compound & symmetry & system & method & remark & result \\
\hline
ZrO$_{2}$ with a CoSi$_{3}$ overlayer & - & - & ML-r²SCAN & a learned potential made the glass; this method failed a lab check & effective work function 3.92 eV \\
In$_{0.9375}$Al$_{0.0625}$As$_{0.1875}$P$_{0.8125}$/In$_{0.1875}$Al$_{0.375}$Ga$_{0.4375}$Sb heterojunction (substrate: InP(110)) & - & - & ML-HSE06 + spin-orbit coupling & this method failed a lab check & valence band lineup (In$_{0.9375}$Al$_{0.0625}$As$_{0.1875}$P$_{0.8125}$ measured from In$_{0.1875}$Al$_{0.375}$Ga$_{0.4375}$Sb) -1.18 eV \\
Ge$_{4}$TeSe$_{3}$ & Pmn2$_{1}$, no. 31 & - & ML-r²SCAN+rVV10 & - & hole mass 0.227 mₑ \\
K2MgHfS4 & P2/m & interstitial H, in the growth that favours it most & ML-r²SCAN+rVV10 with HSE06 band edges & further charges may be stable & energy of defect formation with the Fermi level at the gap centre 1.13 eV \\
niobium dihydride & Fm$\bar{3}$m, no. 225 & - & ML-r²SCAN & - & bulk modulus 195 GPa \\
CaMo$_{4}$Te$_{3}$Re$_{4}$O$_{27}$ (010) surface & Pmc2$_{1}$, no. 26 & - & ML-r²SCAN & - & work function Φ 5.91 eV \\
non-crystalline B$_{12}$N$_{21}$P$_{67}$ (mass density 2.555 g cm⁻³) & - & - & ML-r²SCAN & a learned potential made the glass & ε$_{s}$ 15.7 \\
Hf(0001) on SiO2(110) (rutile structure) & - & - & ML-r²SCAN+rVV10 with HSE06 band edges & - & φ$_{Bn}$ 3.30 eV \\
KAu$_{3}$SnSi$_{2}$Te$_{6}$ & P4$_{2}$cm, no. 101 & - & ML-r²SCAN & - & direction-averaged coefficient of linear thermal expansion (CLTE) at room temperature 21.0 10⁻⁶/K \\
MgS0.875Te0.125/Zn0.0625Mg0.9375Se on GaAs(001) & - & - & ML-HSE06 + spin-orbit coupling & this method failed a lab check & valence band lineup (MgS$_{0.875}$Te$_{0.125}$ measured from Zn$_{0.0625}$Mg$_{0.9375}$Se) 0.13 eV \\
Na$_{3}$Ca$_{2}$RuO$_{6}$ & P2$_{1}$, no. 4 & - & ML-r²SCAN & without LO-TO splitting & maximum zone-center phonon frequency (no LO-TO splitting) 642 1/cm \\
non-crystalline La$_{0.3}$Y$_{0.28}$Zr$_{0.23}$Sr$_{0.19}$O$_{x}$N$_{y}$ (N/(N+O) = 0.31) & - & - & ML-r²SCAN+rVV10 & a learned potential made the glass & formation energy E$_{f}$ -2.92 eV/atom \\